Learned estimates of DFT results for known or invented materials.

Formula & Space group & Method & Result \\
\hline
orthorhombic W5Rh6Sn intermetallic & Cmmm, No. 65 & ML-r2SCAN & estimated band-gap energy (incl. SOC) 0.00 eV \\
La2Al3ZnFe3Ge & P-6m2 & ML-r2SCAN & volume-normalised absorption cross-section of a small spherical particle in water over 400–700 nm 15.5 μm²/μm³ \\
triclinic sodium gallium selenide Na7Ga3Se8 & P-1, No. 2 & ML-r2SCAN+rVV10 shifted to the HSE06 gap & refractive index in the long-wavelength limit 2.19 \\
rhombohedral francium uranium fluoride FrUF6 & R-3, No. 148 & ML-r2SCAN+U & Poisson's ratio σ 0.277 \\